To the reader: each result here is what a machine-learned model estimates the named functional would give, not a calculation or measurement. Some random noise has been added.

If you need the defect-pair binding energy (all species neutral, positive for attraction) for an interstitial Na atom in the first coordination shell of one Ta atom in an interstitial position in wurtzite AlN, ML-estimated HSE06 gives 1.5 eV.
The ML-estimated HSE06 pair dissociation energy (energy needed to split the neutral pair into isolated neutral defects) for a pair of adjacent defects in InGaAs2 comprising an extra Au atom between lattice sites and substitutional Be on the In site is 0.77 eV.
Question: For the nearest-neighbour configuration of the Ru_i defect and Au at an interstitial site in BeO, what is the complex binding energy (sum of the two neutral formation energies minus that of the neutral pair) in ML-estimated HSE06? Answer: about 2.8 eV.
For the neutral-pair binding energy (positive when the pair is more stable than its separate neutral parts) of a pair of adjacent defects in bulk 2H-MoS2 comprising the Cu_Mo substitutional defect and Al occupying one Mo site, ML-estimated HSE06 yields about 0.3 eV.
We consider one Zr atom in an interstitial position immediately neighbouring In on the Sn sublattice in SnO (P4/nmm), for which the ML-estimated HSE06 binding energy (neutral pair relative to its separate neutral parts, positive if bound) is 1.3 eV.
In this work, the neutral binding energy (referenced to the two isolated neutral defects, positive if pairing is favoured) for α-Al2O3 containing C on the O sublattice and one Al atom in an interstitial position as nearest neighbours at the ML-estimated HSE06 level is about 7.32 eV.
Property: neutral complex binding energy; system: the C_Te substitutional defect as a nearest neighbour of the Nb-on-Zn substitution in zinc-blende ZnTe; ML-estimated HSE06 value: 3.3 eV.
System: a complex of the Zn interstitial and substitutional Hf on the Zr site at nearest-neighbour separation in zircon, ZrSiO4 (remark: all defects neutral); functional: ML-estimated HSE06; pair binding energy: 0.96 eV.
Density functional theory with ML-estimated HSE06 puts the binding energy (neutral pair relative to its separate neutral parts, positive if bound) for C at an interstitial site with P on the In sublattice as its nearest neighbour in bixbyite In2O3 at 0.9 eV.
